Estimated by a model fitted to DFT

film of Ra(110) on PbTe(110) by estimated r2SCAN+rVV10 (remark: this method failed a lab check: work of separation) => work of separation 0.81 J/m²
film of Al(111) on Rb2TeCl6(110) by estimated r2SCAN+rVV10 (remark: this method failed a lab check: work of separation) => work of separation 0.27 J/m²
P4/mbm Nb3B2(110) on Pm-3m ScPt3(110) by estimated r2SCAN+rVV10 => work of separation 5.08 J/m²
film of NiAl(110) on Ac(111) by estimated r2SCAN+rVV10 => work of separation 2.3 J/m²
film of Al3Sc(111) on ZrO2(210) (polar orthorhombic hafnia structure) by estimated r2SCAN+rVV10 (remark: this method failed a lab check: a work of adhesion's change between two substrates) => work of separation 1.42 J/m²
film of NaErS2(10-14) on Zn3P2(100) by estimated r2SCAN+rVV10 => work of separation 0.88 J/m²
Im-3m Mo(100) on P63/mmc GaSe(0001) by estimated r2SCAN+rVV10 (remark: this method failed a lab check: work of separation) => work of separation 1.66 J/m²
I4/mmm VNi3(001) on P42/mnm SnO2(100) by estimated r2SCAN+rVV10 (remark: this method failed a lab check: work of separation) => work of separation 3.94 J/m²
film of NbRh3(110) on hexagonal MoTe2(0001) by estimated r2SCAN+rVV10 (remark: this method failed a lab check: work of separation) => work of separation 1.71 J/m²
film of Ag3AsS3(11-20) on MgH2(110) by estimated r2SCAN+rVV10 => work of separation 0.92 J/m²
I4/mmm TaNi2(112) on P6/mmm HfB2(10-11) by estimated r2SCAN+rVV10 => work of separation 4.67 J/m²
P6/mmm NbAu2(10-10) on P63/mmc Tl(10-10) by estimated r2SCAN+rVV10 => work of separation 2.24 J/m²